Surrogate-model predictions for materials that may not exist

Calculations on BaIrInH₆ (F4̄3m) with ML-r2SCAN yield a modulus of elasticity in tension of 42 GPa.
With ML-r2SCAN, we obtain for YWN₃ (Aem2) a modulus of elasticity in tension of 172 GPa.
Calculations on SnMg₂N₃ (Cmmm) with ML-r2SCAN yield a modulus of elasticity in tension of 247 GPa.
With ML-r2SCAN, we obtain for Na₂Sn₇ (R3̄m) a modulus of elasticity in tension of 45 GPa.